Neural-network predictions (not simulated directly).

[ML-HSE06] monoclinic Ga2La6MnO14 (space group P21, No. 4): estimated VBM–CBM gap = 3.56 eV
[ML-r2SCAN with HSE06's shift] non-crystalline La0.33Hf0.28Zr0.23Mg0.16O1.675 (remark: a learned potential made the glass; this method failed a lab check): estimated optical band gap (Tauc) = 5.36 eV
[ML-r2SCAN with HSE06 band edges] Ni2Si on GaN(000-1) (remark: this method failed a lab check): n-type SBH = 0.82 eV
[ML-r2SCAN+rVV10] rhombohedral Al2Cd3S5Se(11-26) surface (space group R3, No. 146): surface energy σ = 0.68 J/m2
[ML-r2SCAN] non-crystalline silicon yttrium titanium oxynitride (Y/(Si+Y+Ti) = 0.17, Ti/(Si+Y+Ti) = 0.11, N/(N+O) = 0.37) (remark: a learned potential made the glass): energy of formation per atom = -2.33 eV atom⁻¹
[ML-r2SCAN] orthorhombic Al6CuRh5 (space group Immm, No. 71): estimated VBM–CBM gap = 0.00 eV
[ML-r2SCAN+rVV10] Pnma SrZnO2(001) on Fm-3m Al(111) (remark: this method failed a lab check): interface separation energy = 1.77 J/m2
[ML-r2SCAN] monoclinic AgInSe3Zn (space group Cm, No. 8), temperature: 300: r2SCAN-BTE orientationally averaged lattice thermal conductivity at 300 K in the isotopically pure limit = 1.57 W/m·K
[ML-r2SCAN] trigonal F6InMoSc (space group P312, No. 149): electron effective mass m* = 1.57 m₀
[ML-r2SCAN+U] Ba2Ca2Cu3O7 (space group Cmmm): modulus of rigidity = 53 GPa
[ML-r2SCAN+rVV10] orthorhombic CsLi2O4TiTl (space group Pbam, No. 55): electron effective mass m* = 1.29 m₀
[ML-r2SCAN+rVV10] non-crystalline Ti0.64La0.2B0.16O1.82 (remark: a learned potential made the glass): Young's modulus E = 101 GPa